Machine-learning estimates for known or invented materials (not first-principles results)

Within ML-r²SCAN+rVV10 with HSE06 band edges, Pm-3m PrMg(110) on I-42d CuGaS2(110) (remark: this method failed a lab check; 4f levels left out) is found to have an n-type SBH of 0.68 eV.

Within ML-r2SCAN, MoBaN3 (C2/m) is found to have an estimated E_gap of 0.76 eV.